Calculated results with some random noise added

Formula; Space group; System; Functional; Remark; Result
hexagonal La2O3; P-3m1; 1NN complex of an interstitial O atom with Ge substituting for La; approximate HSE06; -; binding energy (positive if they attract) (Ge_La(+1) + O_i(0) → Ge_La–O_i(+1)) 0.11 eV
β-Ga2O3; C2/m; Al_Ga-Zr_Ga pair; approximate HSE06; -; binding energy when E_F lies at mid-gap 0.2 eV
monoclinic ZrO2; P21/c; nearest-neighbour configuration of one Hf atom in place of a host Zr atom and a single O vacancy; approximate HSE06; -; defect-pair binding energy for Hf_Zr(0) + v_O(0) → Hf_Zr–v_O(0) 0.07 eV
zinc-blende InP; -; N_P-P_In pair; approximate HSE06; -; charge-conserving binding energy for N_P(0) + P_In(+2) → N_P–P_In(+2) 0.08 eV
wurtzite GaN; P63mc; C at a Ga site paired with Sc on the Ga site; approximate HSE06; -; binding energy of the pair in charge state 0 0.81 eV
diamond; -; nearest-neighbor pair of a Sn_C substitution and magnesium substituting for carbon; approximate HSE06; -; defect-pair binding energy for Mg_C(-1) + Sn_C(0) → Mg_C–Sn_C(-1) 2.89 eV
diamond cubic Si; Fd-3m; single Ge atom replacing Si in the first coordination shell of interstitial Li; approximate HSE06; -; binding energy (positive if they attract) (Fermi level at mid-gap) -0.05 eV
wurtzite AlN; P63mc; complex of an O atom occupying a N site and Sc at an Al site; approximate HSE06; -; stabilization energy of the pair in O_N(+1) + Sc_Al(0) → O_N–Sc_Al(+1) 0.21 eV
α-Al2O3; -; F in place of one O atom next to a vacancy on the O site; approximate HSE06; -; pair binding energy at total charge +1 0.05 eV
monoclinic HfO2; -; Lu on Hf's site next to N on O's site; approximate HSE06; the host may rearrange around Lu_Hf–N_O(+1); fixed-charge binding energy (q = +1) 0.63 eV
crystalline InGaZnO4, with Ga and Zn ordered in rows; -; nearest-neighbour pair of the Zn monovacancy and Si substituting for Ga; approximate HSE06; the host may rearrange around v_Zn(0); binding energy (positive if they attract) (between neutral defects) 2.86 eV
4H-SiC; -; Cl_C-Ga_Si pair; approximate HSE06; -; equilibrium binding energy at the valence band's top 1.9 eV
bixbyite In2O3; Ia-3; Mo_In substitution beside Al replacing an In atom; approximate HSE06; -; energy lowering upon pairing, Al_In(0) + Mo_In(+2) → Al_In–Mo_In(+2) 0.65 eV
2H-MoS2; -; Se on the S sublattice as a nearest neighbour of the Mo monovacancy; approximate HSE06; "Se_S–v_Mo(-3) may not be converged; v_Mo(-3) may not be converged"; energy gain upon Se_S(0) + v_Mo(-3) → Se_S–v_Mo(-3) 0.39 eV
zinc-blende ZnSe; -; Cl_Se-H_i complex; approximate HSE06; -; complex binding energy for total charge 0 1.05 eV
germanium; -; P on Ge's site next to interstitial O; approximate HSE06; -; binding energy for E_F pinned at the conduction band's bottom 0.26 eV
α-quartz SiO2; -; single F interstitial and Sn on the Si sublattice on neighbouring sites; approximate HSE06; "Sn_Si–F_i can rearrange into a lower defect; F_i can rearrange into a lower defect"; complex binding energy for total charge -1 1.38 eV
bixbyite Y2O3; -; single Al atom replacing Y immediately neighbouring the H_i defect; approximate HSE06; -; binding energy with pair and constituents neutral 0.11 eV